ML estimates for real and hypothetical materials (not calculations)

Q: What does ML-r²SCAN+rVV10 give for bcc Li(110) on a rhombohedral SbI3(0001) substrate (remark: this method failed a lab check)?
A: The work per unit area to separate the interface into two free surfaces is 1.25 J/m2.

Task: estimate the ML-r²SCAN+U result for a trigonal ZrTiGeO6(10-11) slab (P321).
Answer: VBM depth below vacuum 7.60 eV

Q: What does ML-r2SCAN meta-GGA give for BeAlGeSe4(SeH) (P21/c)?
A: The CBM effective mass is 0.69 m₀.

Q: What does ML-r2SCAN meta-GGA give for tetragonal ScIr2Al2 (P4/mbm)?
A: The rigidity modulus is 73 GPa.

Task: estimate the ML-HSE06 hybrid DFT result for monoclinic Dy6InBS12 (C2/m).
Answer: ion-clamped dielectric constant 6.18

Task: estimate the ML-r2SCAN meta-GGA result for trigonal CaZnTeS (P3m1) (evaluated at temperature T = 300 K).
Answer: isotope-pure lattice thermal conductivity (LTC) 2.47 W/m·K

Task: estimate the ML-r²SCAN+U+rVV10 result for triclinic NpCl6 (P-1).
Answer: CBM effective mass 16.1 m₀

Task: estimate the ML-r2SCAN meta-GGA result for hexagonal Rb3PO4 (P6_3).
Answer: m_h* 13.2 m₀

Task: estimate the ML-HSE06 hybrid DFT result for a trigonal MgSnO3(0001) slab (P-31c) (from the bulk band edges).
Answer: VBM depth below vacuum 7.08 eV

Task: estimate the ML-r²SCAN+rVV10 result for amorphous Ti87Sb13 oxynitride with 11% N (remark: a learned potential made the glass).
Answer: energy of formation from the elements -2.90 eV per atom

Task: estimate the ML-HSE06 hybrid DFT result for orthorhombic SrGe4Te5 (Immm).
Answer: predicted VBM–CBM gap 0.85 eV

Task: estimate the ML-r²SCAN with HSE06 band edges result for interstitial O in Sr2GeO4 (P21/c) (remark: further charges may be stable).
Answer: transition level ε(+1/0) measured from the VBM 1.15 eV